Calculated results with some random noise added

We ran approximate HSE06 on the Mg-B pair (Mg_{Si}–B_{Si}) in beta-Si3N4 and found that its (0/2-) thermodynamic transition level above the valence band edge is 1.38 eV.
When Si on C's site next to Ti on Si's site in 4H-SiC [P63mc] is calculated with approximate HSE06, the (0/1-) thermodynamic transition level above the valence band edge is 2.81 eV.
When the vacancy-S pair (v_{O}–S_{O}) in α-quartz SiO2 is calculated with approximate HSE06, the (0/1-) thermodynamic transition level above the valence band edge is 7.84 eV.
When the N-La pair (N_{O}–La_{Hf}) in hafnon (HfSiO4) is calculated with approximate HSE06, the (0/1-) thermodynamic transition level above the valence band edge is 1.81 eV.
We ran approximate HSE06 on the Se-Au pair (Se_{Si}–Au_{Si}) in diamond cubic Si and found that its (0/1-) thermodynamic transition level above the valence band edge is 0.92 eV.
We ran approximate HSE06 on the Sn-C pair (Sn_{Ga}–C_{O}) in β-Ga2O3 [C2/m, #12] and found that its (1+/1-) thermodynamic transition level above the valence band edge is 3.59 eV.
We ran approximate HSE06 on the Ga-Ca pair (Ga_{Al}–Ca_{Al}) in α-Al2O3 (remark: some electrons of Ca_Al–Ga_Al(-3) may be the host's own) and found that its (1-/3-) thermodynamic transition level above the valence band edge is 7.36 eV.
When S on O's site next to interstitial N in monoclinic HfO2 [P21/c] is calculated with approximate HSE06 (remark: S_O–N_i(+6) may not be converged; S_O–N_i(+5) can rearrange into a lower defect; S_O–N_i(+5) may not be converged; S_O–N_i can rearrange into a lower defect; a level of S_O–N_i may be missing), the (6+/5+) thermodynamic transition level above the valence band edge is 1 eV.
When the H-W pair (H_{i}–W_{Hf}) in HfZrO4 [Pc, #7] (an ordered alloy) is calculated with approximate HSE06, the (1-/2-) thermodynamic transition level above the valence band edge is 4.09 eV.
We ran approximate HSE06 on the vacancy-Si pair (v_{B}–Si_{B}) in hexagonal BN (remark: Si_B–v_B(+1) has rearranged away from the named sites) and found that its (1+/0) thermodynamic transition level above the valence band edge is 1.69 eV.